Values estimated by a neural network for possibly hypothetical materials (not first-principles results):

Within ML-r2SCAN+rVV10 shifted to the HSE06 gap, Ba2CdSb2 (Cmc21) is found to have a real refractive index (589 nm) of 4.11. SeTl₂Ge₄ (P4/nnc) was studied in ML-r2SCAN shifted to the HSE06 gap with spin–orbit coupling, where its real refractive index (589 nm) equals 4.62.